# Machine-learning estimates for known or invented materials (not simulated directly)

ML-r²SCAN run on La–Si–Sc–O glass (18.7 at.% La, 16.5 at.% Si, 1.5 at.% Sc and 63.3 at.% O) (remark: a learned potential made the glass) finished: estimated band gap including tail states = 4.51 eV
ML-r²SCAN run on La2SnN (Cccm), (011) surface finished: fluorine adsorption energy calculated with the r²SCAN functional = -2.77 eV
ML-r²SCAN+rVV10 run on 1L-MoSi2N4 in contact with Pb (110) finished: unrelaxed separation energy per unit area = 0.29 J m-2
ML-r²SCAN run on Hf3Lu on amorphous ZrO2 (remark: a learned potential made the glass; this method failed a lab check) finished: EWF = 3.63 eV